crystal	space group	functional	resistivity at 300 K [μΩ cm]
C1 Lu3 Mg1	Pm-3m, no. 221	ML-PBEsol + SOC	67
Fe3Rh4	R-3	ML-DFT (PBEsol)	24.1